These calculated values have been blurred a little, so none is exact.

Approximate r2SCAN (VASP, relaxed) segregation energy ΔE<sub>seg</sub> vs. bulk for In_i in the a-Ti<sub>0.50</sub>Ge<sub>0.50</sub> layer of a contact to Ge (site 1, coordination shell of 7 Ge, sample #4): about -0.2 eV.
Approximate HSE06+SOC segregation energy ΔE<sub>seg</sub> vs. bulk for substitutional Ga on Si site 1 of plane 3, with 4 Si nearest neighbors, in sample 11 of an amorphous Ti<sub>0.50</sub>Si<sub>0.50</sub> contact to Si: about -0.54 eV.
We consider In for Si in the film (site 8, with 6 Ti and 2 Si as neighbours) at a contact of amorphous Ti0.50(Si,Ge)0.50 on Si0.5Ge0.5, sample 4, for which the approximate r2SCAN (VASP, relaxed) segregation energy ΔE<sub>seg</sub> vs. bulk is about -0.2 eV.
For a system consisting of P for Ge in plane 3 (site 4, with 4 Si as neighbours) at a contact of amorphous Ti0.50(Si,Ge)0.50 on Si0.5Ge0.5, sample 2, the approximate r2SCAN (VASP, relaxed) segregation energy ΔE<sub>seg</sub> vs. bulk is about 0.05 eV.
In this work, the segregation energy ΔE<sub>seg</sub> vs. bulk for Se replacing Si in the amorphous Ti<sub>0.50</sub>(Si,Ge)0.50 contact film on Si<sub>0.5</sub>Ge<sub>0.5</sub> (site 37, 6 Ti and 1 Si neighbors, wide sample 9) at the approximate r2SCAN (VASP, relaxed) level is -2.9 eV.
The approximate HSE06+SOC data give the segregation energy ΔE<sub>seg</sub> vs. bulk for C for Si in plane 4 (site 1, with 4 Si as neighbours) at a contact of amorphous Ti0.50Si0.50 on Si, wide sample 5 as about -0.30 eV.
The predicted segregation energy ΔE<sub>seg</sub> vs. bulk for P for Ge in the film (site 3, with 4 Ti and 2 Si as neighbours) at a contact of amorphous Ti0.33(Si,Ge)0.67 on Si0.5Ge0.5, sample 3, using approximate HSE06 (Ansatz, unrelaxed, k points: 2), is -0.8 eV.
For Se replacing Si in the amorphous Ti<sub>0.50</sub>(Si,Ge)0.50 contact film on Si<sub>0.5</sub>Ge<sub>0.5</sub> (site 20, 6 Ti and 1 Si neighbors, wide sample 9), the segregation energy ΔE<sub>seg</sub> vs. bulk at the approximate r2SCAN (VASP, relaxed) level of theory is about -2.59 eV.
Question: For a-Ti<sub>0.50</sub>Si<sub>0.50</sub>/Si contact sample #14 with Si-site Sn in the film (site #3, neighbors 7 × Ti, 3 × Si), what is the segregation energy ΔE<sub>seg</sub> vs. bulk in approximate r2SCAN (VASP, relaxed, force limit: 0.01, spin orbit: False)? Answer: about 0.7 eV.
The entry for Sb substituting for Si in the amorphous Ti<sub>0.50</sub>(Si,Ge)0.50 film of a contact to Si<sub>0.5</sub>Ge<sub>0.5</sub> (sample 2, site 3, 7 Ti and 2 Si neighbors) records the approximate HSE06+SOC segregation energy ΔE<sub>seg</sub> vs. bulk as -0.93 eV.
Next is substitutional Se on Si site 1 of plane 1, with 4 Si nearest neighbors, in sample 3 of an amorphous Ni<sub>0.50</sub>Si<sub>0.50</sub> contact to Si, where approximate r2SCAN (Ansatz, on VASP's structure) puts the segregation energy ΔE<sub>seg</sub> vs. bulk at about -1.3 eV.
Approximate r2SCAN (VASP, relaxed, k points: 4, spin orbit: False) | Al for Si in plane 1 (site 1, with 4 Si as neighbours) at a contact of amorphous Pt0.50Si0.50 on Si, sample 1 | segregation energy ΔE<sub>seg</sub> vs. bulk | about -0.6 eV
This section concerns a substitutional boron impurity at the a-Ti<sub>0.33</sub>(Si,Ge)0.67-on-Si<sub>0.5</sub>Ge<sub>0.5</sub> contact (sample 2, atomic plane 1, Si site 1, first shell of 2 Ge and 2 Si), whose segregation energy ΔE<sub>seg</sub> vs. bulk in approximate r2SCAN (Ansatz, on VASP's structure, k points: 4) is about 0.24 eV.
